* C-type dysprosium oxide (110) covered by fcc cobalt (100): ML-r²SCAN+rVV10 with HSE06 band edges (remark: this method failed a lab check; 4f levels left out) electron injection barrier 1.84 eV
* AlGaN₂ (10-10)/Ti₃Cu₄ interface: ML-r²SCAN with HSE06 band edges (remark: this method failed a lab check) electron injection barrier 1.34 eV